Estimates for ideal, clean interfaces

formula  functional  remark  interfacial work of separation [J/m^2]
Ag(100) [Fm-3m] on top of CaZn2As2(0001) [P-3m1]  ML-r²SCAN+rVV10  this method failed a lab check: work of separation  1.29
AgMg(110) on SrO(110) (rock salt structure)  ML-r²SCAN+rVV10  this method failed a lab check: a work of adhesion's change between two substrates  1.37
Hf2S(0001) [P63/mmc] on top of RuP2(001) [Pnnm]  ML-r²SCAN+rVV10  this method failed a lab check: work of separation  4.4